Q: What does ML-DFT (r2SCAN) give for ZnAlOAs (Pmc21)?
A: The r2SCAN high-frequency relative permittivity is 7.10.

Q: What does ML-r2SCAN+rVV10 give for a-In17Sn13.4Si5.8O63.8 (remark: a learned potential made the glass)?
A: The Young's modulus E is 107 GPa.

Task: estimate the ML-DFT (r2SCAN) result for a-Si27.98Al5.87Sr0.69O65.46 (remark: a learned potential made the glass).
Answer: estimated bandgap energy with band tails included 4.90 eV

Q: What does ML-r2SCAN and r2SCAN+rVV10 give for EuGd2Ga2Te4S3 (P-1)?
A: The optical permittivity ε_opt is 7.59.